Estimated by a model fitted to DFT

| Crystal | Theory | Work of separation [J/m²] |
|---|---|---|
| Fm-3m Li2Te(111) on P63/mmc MoSe2(0001) | ML-r²SCAN+rVV10 | 0.32 |
| P6₃/mcm Sc₅Ge₃ (0001) covered by P6₃/mmc ScTe (10-10) | ML-r²SCAN+rVV10 | 1.13 |